# Values estimated by a neural network for real and hypothetical materials (not simulated directly)

single-layer MoS2 contacted by TaS2 was studied in ML-r2SCAN+rVV10 with HSE06 band edges (remark: this method failed a lab check), where its n-type barrier height equals 1.7 eV. single-layer arsenene contacted by Ru(11-20) was studied in ML-r2SCAN+rVV10 with HSE06 band edges (remark: this method failed a lab check), where its n-type barrier height equals 1.1 eV. single-layer MoTe2 contacted by graphite was studied in ML-r2SCAN+rVV10 with HSE06 band edges (remark: this method failed a lab check), where its n-type barrier height equals 0.8 eV. monolayer h-BN on Re(0001) was studied in ML-r2SCAN+rVV10 with HSE06 band edges (remark: this method failed a lab check), where its n-type barrier height equals 2.2 eV. single-layer phosphorene contacted by 1T-TaSe2 was studied in ML-r2SCAN+rVV10 with HSE06 band edges (remark: this method failed a lab check), where its n-type barrier height equals 1.1 eV. single-layer α-In2Se3 (tetrahedral In down) contacted by HfN(100) was studied in ML-r2SCAN+rVV10 with HSE06 band edges (remark: this method failed a lab check), where its n-type barrier height equals 0.0 eV. single-layer arsenene contacted by Au(111) was studied in ML-r2SCAN+rVV10 with HSE06 band edges (remark: this method failed a lab check), where its n-type barrier height equals 0.7 eV. monolayer MoS2 on TiC(100) was studied in ML-r2SCAN+rVV10 with HSE06 band edges (remark: this method failed a lab check), where its n-type barrier height equals 0.5 eV. monolayer GaTe on Ta(111) was studied in ML-r2SCAN+rVV10 with HSE06 band edges (remark: this method failed a lab check), where its n-type barrier height equals 1.2 eV. Within ML-r2SCAN+rVV10 with HSE06 band edges, monolayer BiOCl on Au(111) (remark: this method failed a lab check) is found to have an n-type barrier height of 0.1 eV. Within ML-r2SCAN+rVV10 with HSE06 band edges, monolayer SnS2 on VN(100) (remark: this method failed a lab check) is found to have an n-type barrier height of 0.1 eV. single-layer PdS2 contacted by Pt(110) was studied in ML-r2SCAN+rVV10 with HSE06 band edges (remark: this method failed a lab check), where its n-type barrier height equals 0.8 eV. Within ML-r2SCAN+rVV10 with HSE06 band edges, single-layer MoSe2 contacted by Ag(110) (remark: this method failed a lab check) is found to have an n-type barrier height of 0.4 eV. single-layer BiOBr contacted by IrO2(110) was studied in ML-r2SCAN+rVV10 with HSE06 band edges (remark: this method failed a lab check), where its n-type barrier height equals 0.1 eV. Within ML-r2SCAN+rVV10 with HSE06 band edges, single-layer MoTe2 contacted by TiS2 (remark: this method failed a lab check) is found to have an n-type barrier height of 1.4 eV. single-layer PbI2 contacted by ZrC(100) was studied in ML-r2SCAN+rVV10 with HSE06 band edges (remark: this method failed a lab check), where its n-type barrier height equals -0.3 eV. Within ML-r2SCAN+rVV10 with HSE06 band edges, single-layer MoS2 contacted by Rh(111) (remark: this method failed a lab check) is found to have an n-type barrier height of 0.9 eV. Within ML-r2SCAN+rVV10 with HSE06 band edges, monolayer Sb2Te3 on 1T-TaSe2 (remark: this method failed a lab check) is found to have an n-type barrier height of 0.4 eV. single-layer WS2 contacted by Ag(111) was studied in ML-r2SCAN+rVV10 with HSE06 band edges (remark: this method failed a lab check), where its n-type barrier height equals 0.4 eV. Within ML-r2SCAN+rVV10 with HSE06 band edges, single-layer PtSe2 contacted by Pd(110) (remark: this method failed a lab check) is found to have an n-type barrier height of 1.1 eV. Within ML-r2SCAN+rVV10 with HSE06 band edges, single-layer MoTe2 contacted by Bi(0001) (remark: this method failed a lab check) is found to have an n-type barrier height of 0.3 eV. Within ML-r2SCAN+rVV10 with HSE06 band edges, single-layer MoSSe (S side down) contacted by graphite (remark: this method failed a lab check) is found to have an n-type barrier height of 0.2 eV. Within ML-r2SCAN+rVV10 with HSE06 band edges, single-layer GeSe contacted by ZrC(100) (remark: this method failed a lab check) is found to have an n-type barrier height of 1.1 eV. Within ML-r2SCAN+rVV10 with HSE06 band edges, monolayer BiOCl on 1T-TaS2 (remark: this method failed a lab check) is found to have an n-type barrier height of 0.6 eV. single-layer PtSe2 contacted by RuAl(110) was studied in ML-r2SCAN+rVV10 with HSE06 band edges (remark: this method failed a lab check), where its n-type barrier height equals 1.1 eV. Within ML-r2SCAN+rVV10 with HSE06 band edges, single-layer GaSe contacted by ZrC(100) (remark: this method failed a lab check) is found to have an n-type barrier height of 0.5 eV. single-layer WSi2N4 contacted by TaSe2 was studied in ML-r2SCAN+rVV10 with HSE06 band edges (remark: this method failed a lab check), where its n-type barrier height equals 2.3 eV. single-layer α-In2Se3 (tetrahedral In down) contacted by In(101) was studied in ML-r2SCAN+rVV10 with HSE06 band edges (remark: this method failed a lab check), where its n-type barrier height equals 0.2 eV. monolayer antimonene on Ag(100) was studied in ML-r2SCAN+rVV10 with HSE06 band edges (remark: this method failed a lab check), where its n-type barrier height equals 0.6 eV. single-layer Bi2Se3 contacted by Rh(111) was studied in ML-r2SCAN+rVV10 with HSE06 band edges (remark: this method failed a lab check), where its n-type barrier height equals -0.7 eV. monolayer GaTe on Ag(111) was studied in ML-r2SCAN+rVV10 with HSE06 band edges (remark: this method failed a lab check), where its n-type barrier height equals 0.4 eV. Within ML-r2SCAN+rVV10 with HSE06 band edges, single-layer PdS2 contacted by Sn(100) (remark: this method failed a lab check) is found to have an n-type barrier height of 0.5 eV.